Approximate values from a learned model for real and hypothetical materials

formula	symmetry	case	theory	remark	result
interface of β-Al1.25Ga0.75O3 with β-Al0.25In0.25Ga1.5O3, coherently strained to (010)-oriented β-In0.25Ga1.75O3	-	-	an ML model of a dielectric-dependent hybrid+SOC	this method failed a lab check	valence band offset ΔEv (positive if lower in the second layer) -0.06 eV
Sc2FeAg7Ge2O12	Cc, #9	-	ML-r²SCAN	-	electron effective mass 0.52 m0
AlZn3Cu11Sn8	P-6m2, #187	-	ML-r²SCAN	-	predicted band gap 0.00 eV
KGa2W6N9	P-6	(21-30) surface	ML-r²SCAN	-	E_vac − EF 3.86 eV
amorphous O0.7As0.3	-	-	an ML model of a learned potential	-	dens. 3.54 g/cm³
Sc6SiTe2Se3	C2/m	-	ML-r²SCAN	-	shear elastic modulus 47.3 GPa
amorphous HfO2 with a CrSi3 overlayer, interfacial oxygen 4.5 nm⁻²	-	-	ML-r²SCAN	a learned potential made the glass	work of separation W_sep without relaxation 2.90 J/m2
Tb3YSc4Ge8O28	P-42m, #111	temperature: 300	ML-r²SCAN	-	r2SCAN-BTE orientationally averaged lattice thermal conductivity at 300 K in the isotopically pure limit 3.9 W/(m·K)
ZrGa2 on Si(001)	-	-	ML-r²SCAN with HSE06 band edges	this method failed a lab check	n-type Schottky barrier 0.23 eV
FeRhO3	R-3, #148	-	ML-r²SCAN+U+rVV10	-	shear elastic modulus 83 GPa
amorphous ZrO2 with a Pb3La overlayer	-	-	ML-r²SCAN	a learned potential made the glass; this method failed a lab check	effective workfunction Φ_eff 3.64 eV
film of t-ZrO2(001) on LaCuOSe(100)	-	-	ML-r²SCAN+rVV10 with HSE06 band edges	-	valence band offset ΔEv (positive if lower in the substrate) -3.69 eV
interface of Na0.5Ag0.5NbO3 with LaAlO3, coherently strained to (001)-oriented SrTiO3	-	-	an ML model of a dielectric-dependent hybrid+SOC	this method failed a lab check	valence band offset ΔEv (positive if lower in the second layer) 0.79 eV
MgHg5O6	C2, #5	-	ML-HSE06	-	predicted band gap 2.40 eV
AlH3Te	Pmc21	-	ML-r²SCAN+rVV10	-	electron effective mass 0.49 m0
Ag(001)/calcite-type CaCO3(10−14) stack	-	-	ML-r²SCAN+rVV10	this method failed a lab check	interfacial work of separation 0.51 J/m2
Mg2MoZn3	P63/mmc, #194	-	ML-r²SCAN	-	ωp 3.61 eV
PtSbTe4 (103)	P2/m, #10	-	ML-r²SCAN	-	surface formation energy 0.24 J/m2
La5O7F	R3m	-	ML-r²SCAN+rVV10	-	predicted band gap 4.05 eV
amorphous HfO2 with a SbHf overlayer	-	-	ML-r²SCAN	a learned potential made the glass	work of separation W_sep without relaxation 1.68 J/m2
Sc4HgS2	Cmcm	-	ML-r²SCAN+rVV10	-	formation enthalpy -1.44 eV/atom
Mo3P on a F-terminated diamond(110) substrate	-	-	ML-r²SCAN with HSE06 band edges	this method failed a lab check	n-type Schottky barrier 0.88 eV
Ca4AuSb3	C2/m, #12	-	ML-HSE06	-	predicted band gap 0.62 eV
Tl3AlSe3	P21/m	-	ML-r²SCAN	-	bulk modulus B0 16.6 GPa
YCu2 on ZnTe(110)	-	-	ML-r²SCAN	-	energy per unit interface area -0.65 J/m2
Ca3Te2O7	Imm2, #44	-	ML-r²SCAN	-	static dielectric constant ε0 14.2
Cs2Si2I3Br3	C2/c, #15	vacant Si site (Va_Si)	ML-r²SCAN+rVV10 with HSE06 band edges	further charges may be stable	trap level Et − Ev (1+/0) 0.19 eV
Ag2CrTi2S6	C2/m	-	ML-HSE06	-	predicted band gap 1.00 eV
AgBiPtTe3	Pnma, #62	-	ML-r²SCAN+rVV10	-	formation enthalpy -0.23 eV/atom
amorphous Te0.83Nb0.09Bi0.08O2.005	-	-	ML-r²SCAN+rVV10	a learned potential made the glass	Young's modulus of elasticity 47.0 GPa
S7H6FGdO4	C2/c, #15	-	ML-r²SCAN+rVV10	-	hole effective mass 5.7 m0
K2BaCeS4	P2/m, #10	-	ML-r²SCAN+rVV10	-	electron effective mass 30 m0